Predictions of a model fitted to DFT for real and hypothetical materials

With ML-DFT-r2SCAN, we obtain for KLa3RuO6 in R-3c a hole mass (in the ab plane) of 11.3 m_e.
With ML-r²SCAN+rVV10, we obtain for the barium calcium antimonide BaCa2Sb2 in P-3m1 a hole mass (in the ab plane) of 2.18 m_e.
Calculations on the potassium platinum hydride K2PtH4 in P42/mnm with ML-DFT-r2SCAN yield a hole mass (in the ab plane) of 28.3 m_e.
Calculations on Sr2SnF8 in I-42m with ML-DFT-r2SCAN yield a hole mass (in the ab plane) of 9.6 m_e.
Calculations on PbCrO4 in I41/a with ML-r²SCAN+U yield a hole mass (in the ab plane) of 1.38 m_e.
Calculations on SbF5 in I4/m with ML-r²SCAN+rVV10 yield a hole mass (in the ab plane) of 17.4 m_e.
Calculations on V4Ni4SrRaO16 in I-4c2 with ML-r²SCAN+U yield a hole mass (in the ab plane) of 9.8 m_e.
With ML-r²SCAN+rVV10, we obtain for the cesium niobium bromide Cs3Nb6Br23 in P-31m a hole mass (in the ab plane) of 11.0 m_e.
Calculations on the cesium rubidium gold chloride Cs2RbAuCl6 in I4/mmm with ML-r²SCAN+rVV10 yield a hole mass (in the ab plane) of 4.2 m_e.
Calculations on Rb2CaBr4 in I4/mmm with ML-r²SCAN+rVV10 yield a hole mass (in the ab plane) of 4.4 m_e.
With ML-DFT-r2SCAN, we obtain for Ca7H12Br2 in P-6 a hole mass (in the ab plane) of 7.0 m_e.
Calculations on InPWO6 in P-31c with ML-r²SCAN+U yield a hole mass (in the ab plane) of 1.18 m_e.
Calculations on the calcium cobalt rhenium oxide Ca4CoRe2O12 in R-3m with ML-r²SCAN+U yield a hole mass (in the ab plane) of 3.05 m_e.
With ML-DFT-r2SCAN, we obtain for Tl3Bi3HfS8 in R-3m a hole mass (in the ab plane) of 0.39 m_e.
Calculations on the magnesium strontium vanadium nitride MgSrV4N8 in P-31m with ML-DFT-r2SCAN yield a hole mass (in the ab plane) of 1.32 m_e.
Calculations on TiNb4SnO14 in I-42m with ML-DFT-r2SCAN yield a hole mass (in the ab plane) of 3.6 m_e.